Approximate values: calculated results with some random noise added.

For the top of the highest hop in which the guest moves of the Co–vacancy pair moving on the Ti sublattice in C54 TiSi<sub>2</sub> (Fddd, #70) (remark: The search reached its limit of time before it had tried every likely hop, so a lower path is likelier than usual), approximate DFT-r2SCAN yields about 3.12 eV.
Result for the Pd–vacancy pair moving on the Ag sublattice in Ag, approximate DFT-r2SCAN level, top of the highest hop in which the guest moves: about 0.97 eV.
With the approximate DFT-r2SCAN functional, the top of the highest hop in which the guest moves for the Pt–vacancy pair moving on the Ti sublattice in hcp Ti (P6<sub>3</sub>/mmc, #194) works out to about 1.43 eV.
Approximate DFT-r2SCAN top of the highest hop in which the guest moves for O migration by the vacancy mechanism in Ge (Fd-3m, diamond-cubic, on Ge's site, paired with a vacancy of Ge, charge 0) (remark: At the lowest form or the saddle a carrier is only weakly bound, and spreads over much of the supercell): 1.1 eV.
Approximate DFT-r2SCAN | the Si–vacancy pair moving on the Ti sublattice in rock salt TiC (Fm-3m, #225) (remark: The C atoms round a vacancy of Ti can bond to each other in many ways, of which a search meets only some) | top of the highest hop in which the guest moves | 5.3 eV
For a system consisting of the As–vacancy pair moving on the N sublattice in zinc blende BN (F-43m, #216, +1 charge state), the approximate DFT-r2SCAN top of the highest hop in which the guest moves is about 4.9 eV.
Approximate DFT-HSE06 puts the top of the highest hop in which the guest moves for the Be–vacancy pair moving on the Zn sublattice in ZnSe (-2 charge state) at about 1.75 eV.
